Values estimated by a neural network for real and hypothetical materials (not first-principles results).

At the ML-r2SCAN level, the (102) surface of Ag4Se5S (Pmmn) shows an adsorption energy of O by r2SCAN of 1.6 eV.
At the ML-RPBE level, the (110) surface of Ca2Pt2Ge3 (Cmcm, orthorhombic) shows an adsorption energy of H by RPBE of -0.2 eV.
According to an ML model of the study of adsorption in HSE06 (starting from r2SCAN's structures), the (0001) surface of NaTa(BO3)2 (R-3, rhombohedral) has an adsorption energy of CO by HSE06 of -0.1 eV.
According to ML-r2SCAN, the (331) surface of Ni2VSi (Fm-3m, cubic) has an adsorption energy of H by r2SCAN of -0.8 eV.
At the ML-RPBE level, the (112) surface of Li4Pr3Ge4 (Immm, orthorhombic) shows an adsorption energy of OH by RPBE of -1.6 eV.
According to ML-r2SCAN, the (20-21) surface of AgSe (P63/mmc, hexagonal) has an adsorption energy of O by r2SCAN of 2.1 eV.
At the ML model of the study of adsorption in HSE06 (starting from r2SCAN's structures) level, the (111) surface of Ba2Al2Te5 (Cm, monoclinic) shows an adsorption energy of H2O by HSE06 of -1.0 eV.
According to an ML model of the study of adsorption in HSE06 (starting from r2SCAN's structures), the (001) surface of Ni14CuGe (I4/mmm, tetragonal) has an adsorption energy of H by HSE06 of -0.6 eV.
At the ML model of the study of adsorption in HSE06 (starting from r2SCAN's structures) level, the (102) surface of MgAg4P3 (P4/mmm, tetragonal) shows an adsorption energy of OH by HSE06 of -0.4 eV.
At the ML-r2SCAN level, the (110) surface of ZrCo2Si2 (I4/mmm, tetragonal) shows an adsorption energy of H by r2SCAN of -0.6 eV.
At the ML-r2SCAN level, the (20-1) surface of La3Y4S8 (C2/m, monoclinic) shows an adsorption energy of F by r2SCAN of -2.6 eV.
According to ML-RPBE, the (0001) surface of CaPt5Se (P-3m1, trigonal) has an adsorption energy of H by RPBE of -0.5 eV.